Surrogate-model predictions

Q: What does ML-estimated r2SCAN+rVV10 give for ZnSnP2 (101) on an ilmenite-type CaSnO3 (01-12) substrate?
A: The work of separation is 0.81 J/m².